Estimates for ideal, clean interfaces

an Ibam Ti<sub>6</sub>Ge<sub>5</sub>(011)/I4/mmm Gd<sub>2</sub>BiO<sub>2</sub>(103) junction was studied in ML-predicted r2SCAN+rVV10, where its ideal work of separation equals 2.2 J/m2.
an I-42m Cu<sub>2</sub>CdGeTe<sub>4</sub>(001)/Fm-3m NaI(100) junction was studied in ML-predicted r2SCAN+rVV10, where its ideal work of separation equals 0.31 J/m2.
Os(0001) deposited on V<sub>2</sub>C(110) was studied in ML-predicted r2SCAN+rVV10 (remark: this method has passed no lab check, and failed one on pairs that react), where its ideal work of separation equals 5.27 J/m2.
Fm-3m PbTe(111) on F-43m ZnSe(111)B was studied in ML-predicted r2SCAN+rVV10, where its ideal work of separation equals 0.66 J/m2.
Within ML-predicted r2SCAN+rVV10, a P2<sub>1</sub>2<sub>1</sub>2<sub>1</sub> BaGeO<sub>3</sub>(001)/Fm-3m MgO(100) junction is found to have an ideal work of separation of 0.74 J/m2.
Within ML-predicted r2SCAN+rVV10, a Pm-3m Ba<sub>3</sub>SnO(100)/P6<sub>3</sub>/mmc NiSb(10-10) junction is found to have an ideal work of separation of 1.55 J/m2.
Within ML-predicted r2SCAN+rVV10, a P-3m1 NiTe<sub>2</sub>(0001)/Pmmn Cu<sub>3</sub>Al(100) junction is found to have an ideal work of separation of 1.31 J/m2.
a P6<sub>3</sub>/mmc WSe<sub>2</sub>(0001)/C2/m BaBiO<sub>3</sub>(111) junction was studied in ML-predicted r2SCAN+rVV10, where its ideal work of separation equals 0.32 J/m2.
Within ML-predicted r2SCAN+rVV10, a F-43m CdSe(110)/Pnma Sr<sub>3</sub>GeO(100) junction is found to have an ideal work of separation of 1.08 J/m2.
P63/mmc BaNiO3(10-10) on P63/mmc MoTe2(0001) was studied in ML-predicted r2SCAN+rVV10, where its ideal work of separation equals 0.31 J/m2.
a R-3m PdCoO<sub>2</sub>(0001)/Pm-3m YZn(111) junction was studied in ML-predicted r2SCAN+rVV10, where its ideal work of separation equals 4.95 J/m2.
Within ML-predicted r2SCAN+rVV10, Ti(0001) deposited on ZnF<sub>2</sub>(110) (remark: this method failed a lab check: a work of adhesion's change between two substrates) is found to have an ideal work of separation of 2.33 J/m2.
Fm-3m HfC(100) on C2/m Ni3Sn4(001) was studied in ML-predicted r2SCAN+rVV10, where its ideal work of separation equals 1.63 J/m2.
Within ML-predicted r2SCAN+rVV10, a P4/mmm MnPt(110)/C2/m As<sub>2</sub>Te<sub>3</sub>(001) junction (remark: this method failed a lab check: work of separation) is found to have an ideal work of separation of 1.95 J/m2.
Within ML-predicted r2SCAN+rVV10, a R-3m Ti<sub>5</sub>Al<sub>2</sub>C<sub>3</sub>(0001)/I4/mcm CuAl<sub>2</sub>(101) junction is found to have an ideal work of separation of 3.69 J/m2.
an Im-3m Nb(110)/P6/mmm ThNi<sub>2</sub>(0001) junction was studied in ML-predicted r2SCAN+rVV10, where its ideal work of separation equals 4.51 J/m2.
a Fm-3m PbS(110)/I4/mmm Ca<sub>2</sub>ZnN<sub>2</sub>(001) junction was studied in ML-predicted r2SCAN+rVV10, where its ideal work of separation equals 0.75 J/m2.
Fm-3m Ca(110) on C2/m Pt3Si(10-1) was studied in ML-predicted r2SCAN+rVV10, where its ideal work of separation equals 3.15 J/m2.
Pnma LaLuO3(100) on I41/a BaWO4(001) was studied in ML-predicted r2SCAN+rVV10, where its ideal work of separation equals 1.02 J/m2.
P21/c La2Si2O7(001) on C2/c CaAl4O7(100) was studied in ML-predicted r2SCAN+rVV10, where its ideal work of separation equals 1.86 J/m2.
Within ML-predicted r2SCAN+rVV10, a Pm-3m ZrRu(110)/Pm-3m ScRh<sub>3</sub>(100) junction is found to have an ideal work of separation of 4.72 J/m2.
a Cmc2<sub>1</sub> MoP<sub>2</sub>(010)/Fm-3m Th(110) junction was studied in ML-predicted r2SCAN+rVV10, where its ideal work of separation equals 3.03 J/m2.
Within ML-predicted r2SCAN+rVV10, a Pm-3m TmTl(110)/F-43m CdSe(100) junction (remark: this method failed a lab check: work of separation) is found to have an ideal work of separation of 1.4 J/m2.
a P6<sub>3</sub>/mmc Hf(0001)/Cmcm YSi(001) junction was studied in ML-predicted r2SCAN+rVV10, where its ideal work of separation equals 2.78 J/m2.
Cu(001) deposited on TiB(210) was studied in ML-predicted r2SCAN+rVV10 (remark: this method has passed no lab check, and failed one on pairs that react), where its ideal work of separation equals 3.65 J/m2.
a Fm-3m Au(100)/P6/mmm YCo<sub>5</sub>(10-10) junction was studied in ML-predicted r2SCAN+rVV10, where its ideal work of separation equals 3.09 J/m2.
Fm-3m LaTe(100) on Fd-3m Y2Ti2O7(100) was studied in ML-predicted r2SCAN+rVV10 (remark: this method failed a lab check: work of separation), where its ideal work of separation equals 1.2 J/m2.
a R3m InSe(0001)/Pmn2<sub>1</sub> Cu<sub>2</sub>ZnSiS<sub>4</sub>(010) junction was studied in ML-predicted r2SCAN+rVV10, where its ideal work of separation equals 0.26 J/m2.
Within ML-predicted r2SCAN+rVV10, Au(001) deposited on La<sub>2</sub>O<sub>3</sub>(0001) (remark: this method failed a lab check: a work of adhesion's change between two substrates) is found to have an ideal work of separation of 0.87 J/m2.
Within ML-predicted r2SCAN+rVV10, Os(0001) deposited on ZnF<sub>2</sub>(110) (remark: this method failed a lab check: a work of adhesion's change between two substrates) is found to have an ideal work of separation of 0.82 J/m2.
a P6<sub>3</sub>22 Ni<sub>3</sub>N(10-11)/Im-3m W(100) junction was studied in ML-predicted r2SCAN+rVV10, where its ideal work of separation equals 5.88 J/m2.
a Pmmn Cu<sub>3</sub>Sn(001)/Pnma Cs<sub>2</sub>S(001) junction was studied in ML-predicted r2SCAN+rVV10 (remark: this method failed a lab check: work of separation), where its ideal work of separation equals 0.69 J/m2.